# Machine-learning estimates for known or invented materials (not simulated directly)

ML-r2SCAN+rVV10 run on PtGe(101) [Pnma]/Ge4As2Te7(0001) [R-3m] interface (remark: this method failed a lab check) finished: interfacial work of separation = 0.91 J/m2
ML-r2SCAN+rVV10 run on two-layer In2Se5 (remark: this method failed a lab check) finished: work of adhesion = 0.317 J/m2
ML-DFT (r2SCAN) run on Au3Co2Nb3 [Pmma] finished: incompressibility = 173 GPa
ML-r2SCAN, quasi-harmonic to first order run on Ra4Nb25O40 [P2/m] finished: r2SCAN-calculated average linear thermal expansivity at room temperature = 6.6 ppm/°C
ML-DFT (r2SCAN) run on amorphous cobalt-niobium-boron-phosphorus (41 at.% Co, 17 at.% Nb, 15 at.% B and 27 at.% P) (remark: a learned potential made the glass) finished: ΔEf = -0.35 eV atom⁻¹
ML-DFT (r2SCAN) run on CoTbN (102) [P4_2/mmc] finished: E_vac − EF = 3.36 eV
ML-r2SCAN+rVV10 run on single-layer ZrS3 in contact with TiN(100) finished: work per unit area to rigidly separate the interface = 1.31 J/m2
ML-r2SCAN+rVV10 run on HfTe2(0001) [P-3m1]/AlGaAs2(112) [P-4m2] [zincblende (110)] interface (remark: this method failed a lab check) finished: interfacial work of separation = 0.22 J/m2
ML-hybrid DFT (HSE06) run on UNiS [P2_1/m] finished: estimated electronic band gap = 0.00 eV
ML-DFT (r2SCAN) run on Zn2MnTeO7 (001) [P-1] finished: ionisation energy = 6.38 eV
ML-r2SCAN+rVV10 run on amorphous Pd62Co38 oxide (remark: a learned potential made the glass) finished: ΔEf = -1.05 eV atom⁻¹
ML-DFT (r2SCAN) run on bcc Ta, Sb in dilute solid solution finished: solution energy E_sol (elemental solute reference) = -0.46 eV
ML-hybrid DFT (HSE06) run on BePH3 (021) [C2], from the bulk band edges finished: ionisation energy = 6.45 eV
ML-DFT (r2SCAN) run on amorphous SiO2/HfO2 stack with an oxide layer whose cations are 50% germanium and 50% gallium (remark: a learned potential made the glass; this method failed a lab check; the HfO2 is largely crystalline) finished: ΔVth = 0.061 V
ML-r2SCAN with HSE06 band edges run on TiAl2 on AlGaAs2(001) (remark: this method failed a lab check) finished: n-type SBH = 0.73 eV
ML-DFT (r2SCAN) run on Sc5AsTe5 [Cm], arsenic–tellurium anti-site defect pair, charge: 0 finished: total energy change on exchanging the positions of two nearby atoms = -0.05 eV
ML-DFT (r2SCAN) run on AlInAg2Se4 [P2_1/m] finished: incompressibility = 44.8 GPa
ML-DFT (r2SCAN) run on Ti host with Ca solute at T = 900 K finished: free energy of grain boundary segregation = -0.31 eV
ML-DFT (r2SCAN) run on spinel Dy2CdS4 finished: CBM effective mass = 0.270 m_e
ML-HSE06+D3 run on HgCl2 [R-3m] finished: ΔEf = -0.73 eV atom⁻¹
ML-DFT (r2SCAN) run on amorphous Ni35Fe36B29 (remark: a learned potential made the glass) finished: gravimetric density = 7.61 g/cm3
ML-r2SCAN+rVV10 run on MoSi2(001) (molybdenum disilicide type) covered by Ir(001) (remark: this method failed a lab check) finished: interfacial work of separation = 5.54 J/m2
ML-HSE06+SOC run on In0.875Al0.125As0.5P0.5/In0.625Al0.375As heterojunction grown on InP(001) (remark: this method failed a lab check) finished: conduction band discontinuity ΔEc (positive if higher in In0.625Al0.375As) = 0.12 eV
ML-hybrid DFT (HSE06) run on amorphous Si21.8Al15.2O56.1N6.9 (remark: a learned potential made the glass) finished: estimated bandgap energy with band tails included = 4.94 eV